# Learned estimates of DFT results

| Compound | Space group | Method | Colour CIELAB (L*) |
|---|---|---|---|
| Ag$_{3}$Ca$_{2}$Ba$_{2}$ | Ibam | ML-r2SCAN meta-GGA | 81.6 |
| Yb2Ge | P63/mmc | ML-r2SCAN meta-GGA | 75.5 |
| Ir$_{2}$Pd$_{5}$La | I4/mmm | ML-r2SCAN meta-GGA | 79.8 |
| CeC | Pnma | ML-r2SCAN meta-GGA | 70.9 |
| Sr12MnAl3 | I41md | ML-r²SCAN+rVV10 | 79.5 |
| La2ScIn | P4/mmm | ML-r2SCAN meta-GGA | 81.7 |
| Ir$_{3}$Ag$_{4}$Zn$_{12}$Sr$_{14}$ | P-6 | ML-r2SCAN meta-GGA | 80.0 |
| Ca$_{8}$Sb$_{5}$As | I-4 | ML-r²SCAN+rVV10 | 61.1 |
| ZnAu$_{3}$Sr$_{2}$ | Fmmm | ML-r2SCAN meta-GGA | 77.4 |
| AlRuCa$_{2}$ | P4mm | ML-r2SCAN meta-GGA | 76.1 |
| AlBe$_{4}$Ni$_{3}$ | P4/mmm | ML-r2SCAN meta-GGA | 73.5 |
| InVZr$_{2}$C | P4/mmm | ML-r2SCAN meta-GGA | 76.7 |
| AuSn$_{2}$ZnBa | Pnma | ML-r2SCAN meta-GGA | 78.3 |
| Hf3TaGa6Pt2 | Fmmm | ML-r2SCAN meta-GGA | 77.7 |
| AlNiCoCu | F-43m | ML-r2SCAN meta-GGA | 82.3 |
| Pd$_{4}$RuTi$_{3}$ | P4/mmm | ML-r2SCAN meta-GGA | 78.9 |